Estimates, from a fitted model

Each compound, then its ML-estimated formation enthalpy [eV/atom]
ScY₂IO₄, -3.56
Nd₃Te₂Br₃O₉, -2.42
Ca1.812H2.618Cl0.5F0.5, -1.43
PbTi₂O₆, -2.50
Eu2F3I, -3.63
Nb₀.₀₄Ti₀.₉₆C₀.₉₆₁, -0.97
Ni5Sn4, -0.28
Cd₆Dy, -0.23